tetragonal O4VY in I4_1/a, hydrogen interstitial by ML-r2SCAN with HSE06 band edges (remark: further charges may be stable) -> (+/0) level relative to the valence band maximum 2.93 eV
single-layer phosphorene on a Ru(11-20) electrode by ML-r2SCAN+rVV10 -> rigid work of separation 6.09 J m⁻²
monoclinic Ba2O6ReTi in P2_1/c, (112) face by ML-r²SCAN -> surface energy σ 1.30 J m⁻²
orthorhombic MnS2TbTe2Y in Imm2, vanadium atom occupying a manganese lattice site by ML-r2SCAN with HSE06 band edges (remark: further charges may be stable; 4f levels left out) -> (+/0) level relative to the valence band maximum 0.70 eV